| Compound | Symmetry | System | Theory | Result |
|---|---|---|---|---|
| tetragonal SrF2 | P42/mnm, tetragonal | - | ML-r²SCAN | mean linear CTE at 300 K 10.7 ppm/°C |
| rhombohedral Sc2ZrRe3Os2 | R-3m, rhombohedral | (01-11) slab | ML-r²SCAN | surface energy per unit area 2.71 J/m² |
| CuCl(110) [F-43m]/CdS(11-20) [P63mc] interface | - | - | ML-r2SCAN+rVV10 with HSE06 band edges | valence-band offset (CuCl minus CdS) 0.97 eV |
| trigonal Li2Sc6S9 | P-31m, trigonal | (0001) slab | ML-r2SCAN+rVV10 | E_vac − EF 2.84 eV |